# ML estimates for real and hypothetical materials

Within ML-r2SCAN, V5SeGa2 [F-43m] is found to have a modulus of rigidity of 80 GPa.

Within an ML model of a learned potential, amorphous Si45Al38Ta10Ti7 oxynitride with 30% N is found to have a density of 3.4 g cm⁻³.

The (100) face of LuWN3 [Pbcn] was studied in ML-r2SCAN, where its surface energy equals 1.3 J m⁻².

Within ML-r²SCANh, Sr2Pb2Ti3GeO12 [P21/m] is found to have a total (electronic + ionic) dielectric constant of 69.

BaCuNiO3 [C2/m] (at 300 K) was studied in ML-r2SCAN, where its lattice thermal conductivity κ_pure of isotopically pure material equals 5 W/mK.

Within ML-r2SCAN, Ba4PbGe3 [Pmm2] is found to have a bare plasma frequency ω_pl of 1.7 eV.

Ti4AlC2P [P-6m2] was studied in ML-r2SCAN, where its incompressibility equals 164 GPa.

the CdGeAs2(101)/TiO2(100) (P42/mnm) interface was studied in ML-r²SCAN+rVV10 (remark: this method failed a lab check), where its W_sep equals 0.4 J m⁻².

amorphous Hf0.6Nb0.4O2.2 on monolayer WS2 was studied in ML-r²SCAN with hybrid band edges (remark: a learned potential made the glass; this method failed a lab check), where its ΔE_c (barrier for electrons) equals 0.7 eV.

Lu6Ge3PbI8 [R-3m] was studied in ML-r²SCAN+rVV10, where its effective mass (holes) equals 0.7 m_0.

LaIrP [P-421m] was studied in ML-r2SCAN, where its formation energy per atom equals -1.3 eV/atom.

Within ML-r2SCAN, Cu3SbS3 [R-3] (remark: without LO-TO splitting) is found to have a top zone-centre optical mode of 312 cm-1.